ML-r2SCAN+rVV10 predicts that amorphous Ge31Se49Te20 (remark: a learned potential made the glass) has a Young's modulus E of 17 GPa.

ML-r2SCAN predicts that a (101)-oriented tetragonal Pd$_{7}$Cr$_{3}$S$_{14}$O$_{8}$ surface (space group P4$_{2}$/mnm) has a specific surface energy of 0.6 J m-2.

ML-r2SCANh predicts that LuCrO4 (space group P-1) has a static dielectric constant ε$_{0}$ of 13.

ML-HSE06 predicts that a-As$_{49}$Ga$_{10}$Si$_{29}$Te$_{12}$ (remark: a learned potential made the glass) has an estimated band gap excluding tail states of 1.8 eV.